These calculated values have been blurred a little, so none is exact

approximate r2SCAN run on ZrO2 [P21/c], interstitial Ar (Ar_i) diffusion, monoclinic, q = 0 finished: migration barrier in the (1 0 0) plane = 2.01 eV
approximate r2SCAN run on ZrN [Fm-3m], vacancy-assisted diffusion of substitutional Pd on Zr sites, rock-salt finished: barrier to long-range migration in three dimensions = 2.95 eV
approximate r2SCAN run on ZnTe, vacancy-assisted diffusion of substitutional As on Te sites, q = -1 finished: barrier to long-range migration in three dimensions = 2.52 eV
approximate r2SCAN run on GaSb, vacancy-assisted diffusion of substitutional Ca on Ga sites, q = -4 (remark: The guest and the vacancy have formal charges of one sign, so they may repel, and be kept together only by the definition) finished: barrier to long-range migration in three dimensions = 2 eV